Formula; Symmetry; Theory; Elastic modulus c13 [GPa]
Ca5Mn2Sn; I4/mcm, no. 140; ML-r2SCAN; 22
Ca4Ni3Bi8Au8; P-3m1, no. 164; ML-r2SCAN+rVV10; 58
ordered Sn0.25Si0.75S; Pm, no. 6; ML-r2SCAN+rVV10; 12
Pd2MgGa2; P63/mmc, no. 194; ML-r2SCAN; 77